Estimated by a model fitted to DFT

ML-predicted r²SCAN+rVV10 gives Fm-3m Pd(111) on P3221 SiO2(01-11) (remark: this method failed a lab check: work of separation) an interfacial work of separation of 1.6 J m⁻².

ML-predicted r²SCAN+rVV10 predicts that cubic CsHgF3(100) with a rock-salt MgO(100) overlayer has an interfacial work of separation of 1 J m⁻².

ML-predicted r²SCAN+rVV10 predicts that P4/mmm FePt(001) on Fd-3m MgCu2(100) has an interfacial work of separation of 3.6 J m⁻².

ML-predicted r²SCAN+rVV10 gives Cmc21 ZrGeTe4(010) on I-42d CuAlSe2(110) an interfacial work of separation of 0.3 J m⁻².

ML-predicted r²SCAN+rVV10 gives Fm-3m LaTe(100) on Pnma YF3(010) (remark: this method failed a lab check: work of separation) an interfacial work of separation of 0.4 J m⁻².

ML-predicted r²SCAN+rVV10 predicts that L12 HfIr3(110) with a rhombohedral LaCuO3(11-20) overlayer has an interfacial work of separation of 4.1 J m⁻².

ML-predicted r²SCAN+rVV10 predicts that cubic TiRu(100) with a tetragonal TaO2(110) overlayer has an interfacial work of separation of 3.1 J m⁻².

ML-predicted r²SCAN+rVV10 predicts that fluorite-type NiSi2(110) with a tetragonal Nb5Te4(100) overlayer has an interfacial work of separation of 0.7 J m⁻².

ML-predicted r²SCAN+rVV10 gives cubic Li2Se(111) with an orthorhombic W2C(101) overlayer (remark: this method failed a lab check: work of separation) an interfacial work of separation of 1.3 J m⁻².

ML-predicted r²SCAN+rVV10 gives P4/mmm FePd(001) on Cmc21 SrBi2Ta2O9(100) (remark: this method failed a lab check: work of separation) an interfacial work of separation of 2.8 J m⁻².

ML-predicted r²SCAN+rVV10 predicts that orthorhombic Nb5B6(010) with a cubic V3Sb(110) overlayer has an interfacial work of separation of 5.1 J m⁻².

ML-predicted r²SCAN+rVV10 gives Pm-3m LaZn(110) on Fdd2 Sr3P4(100) (remark: this method failed a lab check: work of separation) an interfacial work of separation of 1.5 J m⁻².

ML-predicted r²SCAN+rVV10 gives CuAu(101) on Ti-ended Ti5Si3(0001) (Mn5Si3 structure) (remark: this method has passed no lab check, and failed one on pairs that react) an interfacial work of separation of 3.4 J m⁻².

ML-predicted r²SCAN+rVV10 gives rhombohedral MoB2(10-11) with a tetragonal TiH2(101) overlayer an interfacial work of separation of 3.4 J m⁻².

ML-predicted r²SCAN+rVV10 predicts that tetragonal Pb2ZrTiO6(100) [perovskite (110)] with a tetragonal KInTe2(110) overlayer has an interfacial work of separation of 0.7 J m⁻².

ML-predicted r²SCAN+rVV10 predicts that bcc Na(110) with a CsCl-type PrHg(111) overlayer has an interfacial work of separation of 0.9 J m⁻².

ML-predicted r²SCAN+rVV10 predicts that Pm-3n V3Si(100) on P-3m1 Sm2O2S(0001) (remark: this method failed a lab check: work of separation) has an interfacial work of separation of 2.2 J m⁻².

ML-predicted r²SCAN+rVV10 gives Pm-3m ScRh3(110) on I-42d ZnSiAs2(100) (remark: this method failed a lab check: work of separation) an interfacial work of separation of 2.9 J m⁻².

ML-predicted r²SCAN+rVV10 gives body-centered tetragonal In(101) with a hexagonal Sr(0001) overlayer an interfacial work of separation of 1.4 J m⁻².

ML-predicted r²SCAN+rVV10 gives PbFCl-type LaSF(001) with a B2 YAg(100) overlayer (remark: this method failed a lab check: work of separation) an interfacial work of separation of 1.5 J m⁻².

ML-predicted r²SCAN+rVV10 gives trigonal Tm2O2S(01-11) with a monoclinic MoO2(100) overlayer (remark: this method failed a lab check: work of separation) an interfacial work of separation of 1.5 J m⁻².

ML-predicted r²SCAN+rVV10 gives cubic CsF(100) with a tetragonal Ba3TiS5(001) overlayer an interfacial work of separation of 0.6 J m⁻².

ML-predicted r²SCAN+rVV10 gives I41/a BaMoO4(101) on R-3m KYS2(0001) an interfacial work of separation of 0.9 J m⁻².

ML-predicted r²SCAN+rVV10 predicts that Pm-3m MgAg(100) on Pnma TiSi(210) has an interfacial work of separation of 1.8 J m⁻².